Machine-learning estimates for possibly hypothetical materials:

BiCoO(PO$_4$) [P2$_1$/c] by ML-r2SCAN+U and HSE06 → high-frequency dielectric constant ε$_∞$ 3.72
CH$_3$EuO$_7$S [P4$_1$] by ML-HSE → high-frequency dielectric constant ε$_∞$ 2.86